Ba0.5Sr0.5HfO3/Ba0.5Pb0.5HfO3 heterostructure, (001) orientation, at the in-plane lattice constant of PbHfO3
functional: an ML model of a dielectric-dependent hybrid with spin–orbit coupling
remark: this method failed a lab check
valence band step from Ba0.5Pb0.5HfO3 to Ba0.5Sr0.5HfO3: -0.88 eV

tetragonal Zr2Ni(110)/trigonal lanthanum oxide (0001) contact
functional: ML-r2SCAN+rVV10 with HSE06 band edges
remark: this method failed a lab check
φBn: 1.19 eV

Al4GaNi in I4_1/amd, no. 141
functional: ML-DFT-r2SCAN
bulk modulus: 103 GPa

CoH6Li3(001) surface in Pnma, no. 62, from the bulk band edges
functional: ML-DFT-HSE06
ionisation energy: 5.96 eV